Crystal	Space group	Functional	Estimated band-gap energy [eV]
CrGeVO$_6$	P4$_2$nm	ML-HSE06	1.81